Estimates, from a fitted model

# ML-estimated bandgap [eV]; ML-estimated formation enthalpy [eV/atom]; ML-estimated Debye temperature [K]; ML-estimated average atomic volume [Å³ per atom]
Tl0.2Rb0.8Cl: 5.2 -1.95 148 35.5
NaRb₂PS₄: 3.5 -1.18 198 27.6
HfO₁.₂S₀.₈: 3.8 -3.09 379 14.39
In0.3P0.7: 1.0 -0.21 288 20.7
SnZr₀.₂₆Ti₀.₇₄Se₃: 0.69 -0.94 199 24.4
Rb₀.₀₆Cs₀.₉₄PSe₆: 2.1 -0.44 142 30.4
ordered Ba₁.₅Sr₀.₅GeO₃: 3.0 -2.59 281 18.57
SnBr₁.₉₈Cl₀.₀₂: 3.4 -0.88 129 30.8
CdMg₂As₂: 1.1 -0.56 279 21.9
Na₂ZnGe₂Te₆: 1.1 -0.45 147 31.1
BeTe₀.₁S₀.₉: 3.7 -1.13 593 15.28
RbFe2GdO5: 2.0 -2.35 406 13.28
TiRb₂Si₄O₁₁: 4.2 -3.03 522 13.90
La₀.₀₁Ce₀.₉₉Tl₂P₂S₇: 2.4 -0.90 197 25.2
Ba6BiYb3S12: 1.9 -2.15 228 27.2
C2/c S₀.₉₈Se₀.₀₂: 2.6 -0.01 183 25.9